| Formula | Symmetry | System | Functional | Remark | Result |
|---|---|---|---|---|---|
| Y2ScAu2(210) surface | P4/mbm | - | ML-RPBE | - | RPBE E_ad(OH) -2.31 eV |
| MgInAsS | R3m | - | ML-r2SCAN+rVV10 | - | hole eff. mass 0.46 m_0 |
| 1L GaTe/VTe2 interface | - | - | ML-r2SCAN+rVV10 | - | work per unit area to rigidly separate the interface 0.24 J/m2 |
| Mn7(AsO4)6 | P-1 | - | ML-r2SCAN+U | - | hole eff. mass 8.7 m_0 |
| CaTi3O8 | Cm | - | ML-HSE06 | - | high-frequency dielectric constant ε_∞ 4.40 |
| SrBr2 (2L) | - | - | ML-r2SCAN+rVV10 | this method failed a lab check | energy per unit area required to separate the layers 0.219 J/m2 |
| 73.4MgO-26.6Nb2O5 glass (mol%) | - | - | ML-r2SCAN with HSE06's shift | a learned potential made the glass; this method failed a lab check | predicted Tauc gap energy E_T 4.46 eV |
| 1L HfSe2/Ni(111) interface | - | - | ML-r2SCAN+rVV10 | - | work per unit area to rigidly separate the interface 1.13 J/m2 |
| R-3m Bi2Se3(0001) on I222 Ag2BaSnSe4(001) | - | - | ML-r2SCAN+rVV10 with HSE06 band edges | - | VBM of Bi2Se3 relative to Ag2BaSnSe4 -0.96 eV |
| Cd in Al at 550 K | - | - | ML-r²SCAN | - | free energy of grain boundary segregation -0.38 eV |
| ZnO(10−10) with a Rh(001) overlayer | - | - | ML-r2SCAN+rVV10 with HSE06 band edges | - | electron barrier height 0.44 eV |
| La3Al2VO9 | C2/m | - | ML-r2SCAN+U | - | hole eff. mass 11.9 m_0 |
| CuSi | Imma | - | ML-r²SCAN | - | predicted energy gap 0.00 eV |
| Co2Rh2Ga3Zn | Pn-3m | - | ML-r²SCAN | - | ΔE_f -0.40 eV atom⁻¹ |
| Cd3In3AsI5Br13 | P-1 | - | ML-HSE06 with spin-orbit coupling where it matters | - | m_e* 1.00 m_0 |
| Ba2SrS3 | P-3m1 | - | ML-r2SCAN and r2SCAN+rVV10 | - | high-frequency dielectric constant ε_∞ 4.39 |
| Na2LiTaNb2O6 | P63/mmc | native O interstitial | ML-HSE06 | further charges may be stable | (+/0) thermodynamic transition level above the valence band edge 0.04 eV |
| amorphous Sn34In32Al24Ga10 oxide | - | - | ML-r2SCAN+rVV10 | a learned potential made the glass | density ρ 5.92 g/cm³ |
| Na | C2/m | dilute Mo solute | ML-r2SCAN+rVV10 | - | dissolution energy from the elemental solute 2.24 eV |
| Mo4VBi4(110) surface | I4/m | - | ML-RPBE | - | RPBE E_ad(CH3) 1.04 eV |
| SrVO3(110) with an AgMg(110) overlayer | - | - | ML-r2SCAN+rVV10 | this method failed a lab check | reversible work per unit area to separate the interface into two free surfaces 1.22 J/m2 |
| BaO(100) grown on LiC(011) | - | - | ML-r2SCAN+rVV10 with HSE06 band edges | - | VBM of BaO relative to LiC 1.42 eV |
| interface between a-Ta0.6Ge0.4O2.3 and 1L MoSe2 | - | - | ML-r2SCAN with hybrid band edges | a learned potential made the glass; this method failed a lab check | CBM of Ta0.6Ge0.4O2.3 relative to MoSe2 0.84 eV |
| Y2SbHf3N3(130) surface | Cmcm | - | ML-r²SCAN | - | workfunction 3.23 eV |